Surrogate-model predictions

Crystal & Theory & Remark & Work of separation [J m⁻²] \\
\hline
film of bcc Nb(110) on orthorhombic MoP$_2$(021) & estimated r2SCAN+rVV10 & - & 4 \\
Fd-3m TiW(110) [bcc (110)] on I4/m Ti5Te4(100) & estimated r2SCAN+rVV10 & - & 1.6 \\
P63/mmc Ti3Al(10-10) on Cmcm InBr(010) & estimated r2SCAN+rVV10 & this method failed a lab check: work of separation & 1.9 \\
film of tetragonal Nb$_{21}$S$_8$(100) on cubic ZrN(100) & estimated r2SCAN+rVV10 & - & 2.9 \\
P63/mmc Cr2AlC(0001) on Cmc21 Rb2Se3(110) & estimated r2SCAN+rVV10 & this method failed a lab check: work of separation & 1.3 \\
Ce(111) on TiO2(001) (anatase structure) & estimated r2SCAN+rVV10 & this method failed a lab check: a work of adhesion's change between two substrates & 2.4 \\
film of rhombohedral RbTmO$_2$(10-14) on tetragonal CuGaSe$_2$(101) & estimated r2SCAN+rVV10 & - & 0.6 \\
R-3m B(10-11) on Pnma ScAlO3(110) & estimated r2SCAN+rVV10 & - & 3 \\
film of orthorhombic Mo$_2$C(111) on CrB-type TaB(010) & estimated r2SCAN+rVV10 & - & 5.1 \\
film of cubic HfN(100) on cubic Mg$_2$Ge(111) & estimated r2SCAN+rVV10 & this method failed a lab check: work of separation & 1.1 \\
film of hexagonal TiB$_2$(10-11) on monoclinic CuAl(001) & estimated r2SCAN+rVV10 & - & 2.7 \\
film of tetragonal AgGaS$_2$(103) on trigonal MgBe$_2$N$_2$(10-11) & estimated r2SCAN+rVV10 & - & 0.5 \\
film of NaTl-type LiGa(111) on Heusler Co$_2$MnSn(111) & estimated r2SCAN+rVV10 & - & 2.8 \\
film of cubic PbS(110) on orthorhombic SrN$_6$(011) & estimated r2SCAN+rVV10 & - & 0.5 \\
film of cubic Ba$_3$SnO(110) on rhombohedral KLaO$_2$(10-14) & estimated r2SCAN+rVV10 & this method failed a lab check: work of separation & 0.5 \\
film of hexagonal ZrB$_2$(10-11) on orthorhombic Ag$_3$Sn(001) & estimated r2SCAN+rVV10 & - & 2 \\